Estimates from a network trained on simulations for known or invented materials

Task: estimate the ML-DFT-PBEsol result for a neutral Ni vacancy in Mn4Ni9Hg6 [P4/m] (Ni-rich).
Answer: formation energy 0.5 eV